Estimated by a model fitted to DFT

Crystal; Functional; Remark; Work of separation [J/m²]
zirconium tritelluride (001)/lithium orthotantalate (001); ML-estimated r2SCAN+rVV10; this method failed a lab check: work of separation; 0.32
InGaSb2(001) [zincblende (100)]/rubidium hydride (100); ML-estimated r2SCAN+rVV10; -; 0.55
lead(100)/hafnium monosilicide (210); ML-estimated r2SCAN+rVV10; -; 1.32
BaCu2Se2(001)/copper aluminum disulfide (110); ML-estimated r2SCAN+rVV10; -; 0.86